Neither calculated nor measured, every value below is a machine-learned model's estimate of what the named method would find. Some random noise has been added.

Method: ML-estimated r2SCAN; property: segregation energy (final minus initial energy as the dopant leaves the semiconductor interior for the best interface site); structure: the Lu3Si5/Ge(001) heterointerface hosting a substitutional beryllium atom (remark: an idealized interface); value: -1.4 eV.
Going by ML-estimated r2SCAN, the segregation energy per atom (most stable interface position minus a position inside the semiconductor) for an interstitial lithium atom at the interface of Si(001) with an overlayer of Ba (bcc) (remark: an idealized interface) should be about 0.05 eV.
For the dopant segregation energy (positive if the dopant prefers the semiconductor interior to every interface site) for a substitutional antimony atom in the interfacial region of Cr3Ga (relaxed from COD 1524415)/Si(001) (remark: an idealized interface), the ML-estimated r2SCAN value is -1.1 eV.
Entry for interstitial copper at the Ge(110) face beneath a layer of V3Pd (relaxed from COD 1523039) (remark: an idealized interface): ML-estimated r2SCAN segregation energy (dopant energy at the best interface site minus that inside the semiconductor) = -1.5 eV.
Modelling a single indium atom replacing Si at the plane of contact between Pt2Sn3 and Si(110) (remark: an idealized interface) with ML-estimated r2SCAN, one finds that the segregation energy (dopant energy at the best interface site minus that inside the semiconductor) is about -1.5 eV.
